# ML estimates for possibly hypothetical materials (not simulated directly)

- Au2TlBi2 (P4/nmm): ML-r2SCAN lowest bare plasma energy over all polarisations 3.80 eV